Estimated by a model fitted to DFT

With ML-predicted HSE06, we obtain for Li in place of one Hf atom next to W on the Hf site in monoclinic HfO2 a binding energy (attraction positive) for Li_Hf(-1) + W_Hf(+2) → Li_Hf–W_Hf(+1) of 0.79 eV. With surrogate r2SCAN, we obtain for interstitial Pd in the 0 charge state in zinc-blende BAs an activation energy for migration of 0.99 eV. Calculations on the Nb_Ti-S_O pair in anatase TiO2 with surrogate HSE06 yield a binding energy (positive if they attract) (Nb_Ti(+1) + S_O(0) → Nb_Ti–S_O(+1)) of -0.12 eV. Calculations on the P_Al-Ni_i pair in wurtzite AlN with ML-predicted HSE06 yield a complex binding energy for total charge +2 of 0.48 eV. With ML-predicted HSE06, we obtain for Ba on the Zr site paired with Mg at a Zr site in monoclinic ZrO2 a pair binding energy (Ba_Zr(0) + Mg_Zr(0) → Ba_Zr–Mg_Zr(0)) of 1.62 eV. Calculations on Al replacing an In atom next to a vacancy on the Ga site in In0.5Ga0.5As, with In and Ga in alternate (001) planes (the real alloy is mostly random) with estimated HSE06 (remark: shallow levels aren't counted) yield a -1/-2 level relative to the VBM of 0.31 eV. Calculations on interstitial vanadium diffusion in hexagonal La2O3 (1+ charge state) with ML-predicted r2SCAN yield a migration barrier of 1.3 eV. With ML-HSE06, we obtain for the P_O-H_i complex in bixbyite In2O3 (Ia-3) a binding energy of the pair in charge state +2 of 0.15 eV. Calculations on substitutional Au on the Si site directly beside one Cl atom in an interstitial position in diamond cubic Si (Fd-3m) with ML-predicted HSE06 (remark: shallow levels aren't counted) yield a ε(+1/0) referenced to the valence band edge of 0.28 eV. With surrogate HSE06, we obtain for a P atom occupying a Si site beside an In atom occupying a Si site in 4H-SiC a binding energy (positive if they attract) (Fermi level at the conduction band's bottom) of 0.51 eV. Calculations on yttrium in place of one zinc atom beside molybdenum on the zinc site in wurtzite ZnO (P63mc) with surrogate HSE06 yield a binding energy of the +2 complex of -0.35 eV. Calculations on the nearest-neighbour pair of a single Ga interstitial and one Re atom in place of a host Ga atom in beta-Ga2O3 with surrogate HSE06 yield a binding energy (positive if they attract) (Re_Ga(+3) + Ga_i(+3) → Re_Ga–Ga_i(+6)) of -2.43 eV. With ML-estimated HSE, we obtain for P on Ga's site next to interstitial vanadium (V, which isn't a vacancy) in wurtzite GaN (P63mc) a binding energy Eb for EF at the CBM (energy released on pairing) of 1.77 eV. With estimated HSE06, we obtain for sulfur at a silicon site paired with a N_i interstitial in zinc-blende SiGe (an ordered alloy) (remark: shallow levels aren't counted) a position of the +1/-1 level above the VBM of 0.94 eV. With ML-predicted HSE06, we obtain for Te on O's site next to a vacancy of O in orthorhombic Si2N2O (remark: shallow levels aren't counted) a ε(+3/+2) referenced to the valence band edge of 0.1 eV. Calculations on a nearest-neighbor pair of a Sn_Mg substitution and substitutional tin on the magnesium sublattice in MgO (Fm-3m) with estimated HSE06 yield a binding energy of the +4 complex of -1.79 eV. Calculations on N on As's site next to Ta on Ga's site in zinc-blende GaAs with ML-predicted HSE06 yield a stabilization energy of the pair in N_As(0) + Ta_Ga(+1) → N_As–Ta_Ga(+1) of 0.21 eV. With ML-estimated HSE06, we obtain for diffusing Au interstitials in charge state -1 in zinc-blende GaSb a migration barrier of 0.68 eV. With ML-estimated HSE06, we obtain for interstitial Ta atoms with charge 0 in ZnSe (F-43m) (zinc-blende) a rate-limiting migration barrier of 1.19 eV. Calculations on Cd on Al's site next to F on O's site in sapphire (Al2O3) with surrogate HSE06 yield a binding energy (Fermi level at the conduction band's bottom) of 1 eV. With estimated r2SCAN, we obtain for mobile interstitial Fe carrying total charge +3 in WSe2 (P63/mmc) (bulk 2H) a migration energy of 1.08 eV. Calculations on the 1NN complex of As substituting for O with Ti on the Ge sublattice in rutile GeO2 with ML-estimated HSE06 (remark: shallow levels aren't counted) yield a ε(+3/+1) − E_V of 1.32 eV. Calculations on a complex of N at a site normally held by O and the Sr-on-Cu substitution at nearest-neighbour separation in Cu2O (Pn-3m) with estimated HSE06 (remark: shallow levels aren't counted) yield a +1/0 ionization level above the VBM of 0.18 eV. Calculations on C on Si's site next to Ga on Si's site in β-Si3N4 with ML-HSE06 yield a charge-neutral pair binding energy of 0.93 eV. With estimated HSE06, we obtain for the Si_La-Sn_Al complex in rhombohedral LaAlO3 (R-3c) a binding energy (positive if they attract) (Fermi level at the conduction band's bottom) of 0.98 eV. With surrogate HSE06, we obtain for Lu on Al's site next to Ti on Al's site in zinc-blende AlAs (remark: shallow levels aren't counted) a +1/0 charge-state transition energy above the VBM of 1.04 eV. With ML-predicted HSE06, we obtain for Cu on B's site next to Ge on B's site in bulk hexagonal BN (remark: shallow levels aren't counted) a thermodynamic +1/0 level above the valence band of 0.81 eV. With ML-estimated r2SCAN, we obtain for Ba migration by the vacancy mechanism in CoSi2 (Fm-3m) (fluorite-type, on Si's site, paired with a vacancy of Si) a migration barrier of 2.54 eV. Calculations on the 1NN complex of the Se_O substitutional defect with a vacant Si site in alpha-quartz SiO2 with ML-estimated HSE06 (remark: shallow levels aren't counted) yield a 0/-1 transition level relative to the CBM (downward) of 2.63 eV. Calculations on substitutional B on the Ge sublattice paired with interstitial Na in germanium with estimated HSE06 yield a binding energy of the neutral pair of 1.01 eV. With ML-predicted HSE06, we obtain for a complex of Ge on the C site and an extra, interstitial Cl atom in C (Fd-3m) a pair binding energy for a Fermi level at the conduction band's bottom of 0.51 eV. Calculations on N interstitial in the 0 charge state in zinc-blende CdTe with ML-estimated r2SCAN yield an activation energy for migration of 0.85 eV.